Machine-learning estimates, not calculations

Fm-3m ThP(100) on Pca21 PtGeSe(010) by ML-predicted r2SCAN+rVV10 (remark: this method failed a lab check: work of separation) → interface separation energy 1.4 J m-2
Pb (111) coating on Sr-ended SrHfO3 (010) by ML-predicted r2SCAN+rVV10 (remark: this method failed a lab check: a work of adhesion's change between two substrates) → work of interfacial separation per unit area 0.6 J m-2
α-V3S (110)/cubic Sc4C3 (110) junction by ML-predicted r2SCAN+rVV10 (remark: this method failed a lab check: work of separation) → interface separation energy 2.3 J m-2
cubic Mg2Si (111)/cubic perovskite KTaO3 (110) junction by ML-predicted r2SCAN+rVV10 → interface separation energy 1.2 J m-2
cubic ZrB12 (110)/NaCl-type LiI (110) junction by ML-predicted r2SCAN+rVV10 (remark: this method failed a lab check: work of separation) → interface separation energy 0.8 J m-2
rutile-type IrO2 (110)/B1 ErAs (100) junction by ML-predicted r2SCAN+rVV10 → interface separation energy 2.3 J m-2
Zr (0001) coating on bixbyite-structured In2O3 (110) by ML-predicted r2SCAN+rVV10 (remark: this method failed a lab check: a work of adhesion's change between two substrates) → work of interfacial separation per unit area 4 J m-2
Cmcm Hf3AlN(001) on P63/mmc MnSb(10-10) by ML-predicted r2SCAN+rVV10 → interface separation energy 2.5 J m-2
cubic Ir (100)/trigonal ZrTe2 (0001) junction by ML-predicted r2SCAN+rVV10 → interface separation energy 1.8 J m-2
tetragonal SnO2 (100)/NaCl-type TbN (100) junction by ML-predicted r2SCAN+rVV10 → interface separation energy 1.5 J m-2
rhombohedral Sr2NBr (0001)/tetragonal Pr2O2Te (101) junction by ML-predicted r2SCAN+rVV10 → interface separation energy 0.3 J m-2
hexagonal CrSb (10-10)/cubic FeRh (100) junction by ML-predicted r2SCAN+rVV10 → interface separation energy 2.8 J m-2
Ti (0001) coating on W-ended W2B (001) by ML-predicted r2SCAN+rVV10 (remark: this method has passed no lab check, and failed one on pairs that react) → work of interfacial separation per unit area 5.6 J m-2
hexagonal Pt2B (0001)/rhombohedral BaSnF6 (11-20) junction by ML-predicted r2SCAN+rVV10 (remark: this method failed a lab check: work of separation) → interface separation energy 0.4 J m-2
cubic GaSb (111)A/rhombohedral SnSb2Te4 (0001) junction by ML-predicted r2SCAN+rVV10 → interface separation energy 0.4 J m-2
tetragonal MoB (001)/cubic Fe (100) junction by ML-predicted r2SCAN+rVV10 → interface separation energy 4.9 J m-2
tetragonal TaRu (110)/rhombohedral MoB2 (10-11) junction by ML-predicted r2SCAN+rVV10 → interface separation energy 5.1 J m-2
Pmmn RuB2(001) on I4/mcm W5Si3(110) by ML-predicted r2SCAN+rVV10 → interface separation energy 4.8 J m-2
orthorhombic VB (010)/cubic Cu3VS4 (110) junction by ML-predicted r2SCAN+rVV10 (remark: this method failed a lab check: work of separation) → interface separation energy 2.6 J m-2
P21/m ZrTe3(10-1) on Fddd TiSi2(111) by ML-predicted r2SCAN+rVV10 → interface separation energy 0.8 J m-2
orthorhombic TiGe2 (001)/tetragonal CuAu (001) junction by ML-predicted r2SCAN+rVV10 → interface separation energy 2.8 J m-2
L12 VRh3 (110)/monoclinic ScTaO4 (110) junction by ML-predicted r2SCAN+rVV10 (remark: this method failed a lab check: work of separation) → interface separation energy 1.9 J m-2
tetragonal SrGa4 (112)/cubic BaF2 (110) junction by ML-predicted r2SCAN+rVV10 (remark: this method failed a lab check: work of separation) → interface separation energy 0.6 J m-2
hexagonal TiB2 (10-11)/rhombohedral PdCoO2 (0001) junction by ML-predicted r2SCAN+rVV10 → interface separation energy 4.8 J m-2
hexagonal PtSn (10-10)/tetragonal ZnGeAs2 (110) junction by ML-predicted r2SCAN+rVV10 (remark: this method failed a lab check: work of separation) → interface separation energy 1.5 J m-2
P63/mmc C(0001) on C2/m Hf2Te(001) by ML-predicted r2SCAN+rVV10 → interface separation energy 0.4 J m-2
Sr (111) coating on PtSi (210) by ML-predicted r2SCAN+rVV10 (remark: this method has passed no lab check, and failed one on pairs that react) → work of interfacial separation per unit area 2.3 J m-2
orthorhombic SrCaGe (001)/cubic CuI (111)B junction by ML-predicted r2SCAN+rVV10 → interface separation energy 0.9 J m-2
Sr (111) coating on Li2SiO3 (100) by ML-predicted r2SCAN+rVV10 (remark: this method failed a lab check: a work of adhesion's change between two substrates) → work of interfacial separation per unit area 0.4 J m-2
hexagonal NbB2 (0001)/orthorhombic Ru4Si3 (001) junction by ML-predicted r2SCAN+rVV10 → interface separation energy 5.3 J m-2
NiAl (110) coating on Sr2TiO4 (001) by ML-predicted r2SCAN+rVV10 (remark: this method failed a lab check: a work of adhesion's change between two substrates) → work of interfacial separation per unit area 1 J m-2
hexagonal Ta5N6 (0001)/orthorhombic OsP2 (010) junction by ML-predicted r2SCAN+rVV10 (remark: this method failed a lab check: work of separation) → interface separation energy 2.9 J m-2